{"compound": "Cs2AuCe2In4", "space_group": "I4/mmm", "method": "ML-PBEsol", "formation energy [eV per atom]": -0.3}